Machine-learning estimates, not calculations

- wurtzite GaN (P63mc), Li on Ga's site next to Ti on Ga's site: ML-estimated HSE06 binding energy of the complex for neutral defects (> 0 is attractive) 3.07 eV
- aluminum nitride, Hf-Sn pair (Hf_Al–Sn_Al): ML-HSE06 (remark: shallow levels aren't counted) (0/-) charge transition level above the VBM 4.88 eV
- monoclinic HfO2 (P21/c), Sc on Hf's site next to interstitial N: ML-estimated HSE06 (remark: shallow levels aren't counted) (2-/4-) charge transition level above the VBM 3.94 eV
- wurtzite BeO (P63mc), C on Be's site next to Ti on Be's site: ML-HSE06 (remark: shallow levels aren't counted) (2-/3-) charge transition level above the VBM 8.5 eV
- 2H-tungsten disulphide (P63/mmc, #194), Mg-O pair (Mg_W–O_i): ML-HSE06 binding energy of the complex for neutral defects (> 0 is attractive) 1.19 eV
- monoclinic zirconium oxide, B-H pair (B_Zr–H_i): estimated HSE06 (remark: shallow levels aren't counted) (2+/+) charge transition level above the VBM 0.57 eV
- anatase titania, Sn-Sr pair (Sn_Ti–Sr_Ti): ML-HSE06 binding energy of the complex for neutral defects (> 0 is attractive) 0.09 eV
- monoclinic ordered Hf0.5Zr0.5O2 (Pc, #7), K-W pair (K_Hf–W_Hf), ordered alloy phase: ML-HSE06 binding energy of the complex for (K_Hf–W_Hf)^{5-} from K_Hf^{3-} + W_Hf^{2-} (> 0 is attractive) -0.5 eV
- theta-aluminium oxide, Fe-Si pair (Fe_Al–Si_Al): ML-HSE06 binding energy of the complex for n-type limit, E_F = E_c (> 0 is attractive) 0.28 eV
- cubic Y2O3 (Ia-3), C on Y's site next to interstitial Li: estimated HSE06 binding energy of the complex for (C_Y–Li_i)^{0} from C_Y^{-} + Li_i^{+} (> 0 is attractive) 1.32 eV
- hexagonal lanthanum(III) oxide (P-3m1, #164), Re-H pair (Re_La–H_i): ML-predicted HSE06 (remark: shallow levels aren't counted) (0/-) charge transition level above the VBM 3.99 eV
- 4H-silicon carbide, Bi-Fe pair (Bi_C–Fe_i): ML-estimated HSE06 binding energy of the complex for E_F = E_v + E_g/2 (> 0 is attractive) -0.16 eV